Surrogate-model predictions

cubic Sc2O3 (space group Ia-3), Nb on Sc's site next to interstitial Cl by estimated HSE06 -> binding energy (positive if they attract) (Nb_Sc(+1) + Cl_i(-1) → Nb_Sc–Cl_i(0)) 0.99 eV